Estimates, from a fitted model

Columns: ML-estimated formation enthalpy [eV/atom]; ML-estimated bulk modulus K [gigapascals]; ML-estimated average volume per atom [Å^3]; ML-estimated thermal conductivity [W m⁻¹ K⁻¹]
AuCsCl₄ = -1.09, 12.1, 31.0, 0.69
RuAl₃ = -0.53, 130, 15.44, 9.8
FeDySe₃ = -1.23, 66, 21.7, 1.32
GdH₆Au₃C₆N₆O₃ = -0.24, 20.4, 14.26, 1.91
rhombohedral CdH₂ (R3̄m) = 0.17, 28.2, 12.34, 3.53
ScCeSO₂ = -3.50, 123, 16.22, 4.06
NdGe₂.₄B₁.₆ = -0.51, 110, 16.26, 19.9
cubic Au₃Hf (Pm3̄m) = -0.52, 165, 17.59, 37.1
CoEuCs₃Br₃Cl₅ = -1.99, 16.1, 32.8, 0.70
Ir0.91S0.1Se1.9 = -0.40, 114, 19.17, 4.59
CdN₂H₆Br₂ = -0.60, 20.8, 13.57, 1.47
GaIn₃ = -0.04, 44.1, 24.4, 60
W₃As₂ = -0.04, 221, 15.96, 9.2
P₂N = -0.04, 45.8, 14.97, 33.4
Cs2KScCl6 = -2.44, 19.4, 31.8, 0.88
PCl₅ = -0.75, 7.5, 28.0, 1.23